A fitted model's guesses for known or invented materials (not first-principles results)

Compound & Space group & Theory & Result \\
\hline
C$_8$H$_{16}$O$_5$Sn & Pm & ML-r2SCAN+rVV10 shifted to the HSE06 gap & E$_{onset}$ (direct absorption, α = 1/μm) 5.47 eV \\
PdAu$_5$Ag$_4$ & C2/m & ML-DFT-r2SCAN & ħω_p (intraband, unscreened) 7.35 eV \\